Pr2Zr2Cu2NiPt in Amm2
functional: ML-r2SCAN
free-carrier plasma frequency: 3.01 eV

La4CoMn3O12 in P-1
functional: ML-r2SCAN+U
free-carrier plasma frequency: 1.77 eV

Sc4RhIr2Ga in R-3m
functional: ML-r2SCAN
free-carrier plasma frequency: 3.94 eV

Co6Al5 in Cmmm
functional: ML-r2SCAN
free-carrier plasma frequency: 3.71 eV

Sc3Pd4Bi2As2 in P-3m1
functional: ML-r2SCAN+rVV10
free-carrier plasma frequency: 3.01 eV

LaMn6Pd2 in P1
functional: ML-r2SCAN
free-carrier plasma frequency: 1.70 eV

V2Sn3 in P4/nmm
functional: ML-r2SCAN
free-carrier plasma frequency: 2.17 eV

SrMg10Ag2 in Fmmm
functional: ML-r2SCAN
free-carrier plasma frequency: 5.04 eV

CaMgPdIn in F-43m
functional: ML-r2SCAN
free-carrier plasma frequency: 6.30 eV

Pd9InP2 in P4/mmm
functional: ML-r2SCAN
free-carrier plasma frequency: 3.06 eV

ZrAgNiMg in F-43m
functional: ML-r2SCAN
free-carrier plasma frequency: 4.75 eV

Ba2ScSn2RuW4 in P4/mmm
functional: ML-r2SCAN
free-carrier plasma frequency: 2.87 eV

Sr2Sn7Pd6Au6 in P-6
functional: ML-r2SCAN
free-carrier plasma frequency: 3.66 eV

Ca6In2ON in Fm-3m
functional: ML-r2SCAN
free-carrier plasma frequency: 3.26 eV

Sc4Mg2HfTaAs8 in Cmmm
functional: ML-r2SCAN
free-carrier plasma frequency: 3.19 eV

LaScNi2 in Amm2
functional: ML-r2SCAN
free-carrier plasma frequency: 3.85 eV

CaRh6Sn3Si in P-6m2
functional: ML-r2SCAN
free-carrier plasma frequency: 3.16 eV

CaZn9Al2 in I4_1/amd
functional: ML-r2SCAN
free-carrier plasma frequency: 4.33 eV

Ba2Al16CoP6Pt11 in C2/m
functional: ML-r2SCAN
free-carrier plasma frequency: 3.09 eV

BaNb3Cu3Mo2W2 in R-3m
functional: ML-r2SCAN
free-carrier plasma frequency: 3.20 eV

Co2MnN3 in Cc
functional: ML-r2SCAN
free-carrier plasma frequency: 1.85 eV

SrGe2Ba2 in I4/mmm
functional: ML-r2SCAN
free-carrier plasma frequency: 1.48 eV

LiPtPd2F4 in C2/m
functional: ML-r2SCAN
free-carrier plasma frequency: 3.35 eV

CuGe2Te4 in P-42m
functional: ML-r2SCAN+rVV10
free-carrier plasma frequency: 3.11 eV

half-Heusler CoMnTe
functional: ML-r2SCAN
free-carrier plasma frequency: 3.68 eV

Ti15CrSi16 in Cm
functional: ML-r2SCAN
free-carrier plasma frequency: 1.86 eV

CaAuIn2 in Cmcm
functional: ML-r2SCAN
free-carrier plasma frequency: 4.50 eV

Sm2In3Ga2 in C2/m
functional: ML-r2SCAN
free-carrier plasma frequency: 3.94 eV

NbMn2Ga5 in I4/mmm
functional: ML-r2SCAN
free-carrier plasma frequency: 3.60 eV

Rh2PtAg6 in C2/m
functional: ML-r2SCAN
free-carrier plasma frequency: 4.16 eV

Sr5Nb2Ni4Ag20Sn in P4/mmm
functional: ML-r2SCAN
free-carrier plasma frequency: 2.91 eV

SrCd3SnHg2 in P1
functional: ML-r2SCAN+rVV10
free-carrier plasma frequency: 3.92 eV